# A fitted model's guesses for known or invented materials (not simulated directly)

Calculations on a native Hg interstitial (Hg_i) in mercury(II) selenide [F-43m, #216] with ML-DD-RSH-CAM (remark: further charges may be stable) yield a donor level (+/0) above E_v of 0.26 eV.

With ML-HSE06, we obtain for a native P interstitial (P_i) in ordered GaAs0.75P0.25 [P-43m, #215] (remark: further charges may be stable) a donor level (+/0) above E_v of 0.65 eV.